Estimates from a network trained on simulations for materials that may not exist (not first-principles results):

ML-r2SCAN+rVV10 run on CaSrPdCo in R3m finished: interband ε2 (0.5 eV) = 45.0
ML-r2SCAN run on Ca2Al4Ge3Pt24Rh4 in P4mm finished: states at Fermi level with spin-orbit coupling = 0.623 per eV per atom
ML-r2SCAN+rVV10 run on InRhFe2 in Cmcm, no. 63 finished: volume = 14.6 Å³/atom
ML-r2SCAN run on ZrAuMg2 in Pnma, no. 62 finished: interband ε2 (1 eV) = 35.5
ML-r2SCAN run on Sm2Ga2Te in R-3m finished: colour CIELAB (L*) = 72.4
ML-r2SCAN run on MgSc8CdTe4Se4 in R-3m, no. 166 finished: states at Fermi level = 0.491 per eV per atom
ML-r2SCAN shifted to the HSE06 gap run on RbTl2Zn2F7 in I4/mmm, no. 139 finished: birefringence at 589 nm = 0.0074
ML-r2SCAN+rVV10 shifted to the HSE06 gap run on Cs2Sn2BiSb in P3m1 finished: refractive index at 589 nm (along c) = 3.21
ML-r2SCAN run on IrNb3(AsO4)6 in R3, no. 146 finished: hydrostatic bulk modulus = 49 GPa
ML-r2SCAN+rVV10 shifted to the HSE06 gap run on TbYPo2I2 in Pmmn, no. 59 finished: birefringence at 589 nm = 0.75
ML-r2SCAN run on V6Sc5Pd in Immm finished: permittivity at 633 nm (ε1) = 3.5
ML-r2SCAN+rVV10 and r2SCAN run on Ba3RbSe4H in I4/mcm, no. 140 finished: electron Frohlich coupling = 3.15